Machine-learning estimates, not calculations

bixbyite In2O3, Si on In's site next to interstitial C
functional: surrogate HSE06
remark: shallow levels aren't counted
transition level above valence band (+5/+3): 1.17 eV

rhombohedral LaAlO3 (R-3c), Y on Al's site next to interstitial Cl
functional: surrogate HSE06
remark: shallow levels aren't counted
transition level above valence band (+2/+1): 0.38 eV

m-HfO2, nearest-neighbor pair of a H_i interstitial and silicon replacing an oxygen atom
functional: surrogate HSE06
remark: shallow levels aren't counted
ε(+1/-1) referenced to the valence band edge: 3.16 eV

θ-Al2O3, As_O-Na_Al complex
functional: ML-estimated HSE06
remark: shallow levels aren't counted
0/-1 thermodynamic level (from VBM): 2.74 eV